# Properties predicted by machine learning for known or invented materials (not simulated directly)

Within ML-r2SCAN+rVV10, monolayer PtSe2 on Re(10-10) is found to have an energy per unit area to separate the interface into unrelaxed slabs of 3.55 J m-2.
Within ML-r2SCAN+rVV10, the Cu(110)–WSSe monolayer (S side down) interface is found to have an energy per unit area to separate the interface into unrelaxed slabs of 1.00 J m-2.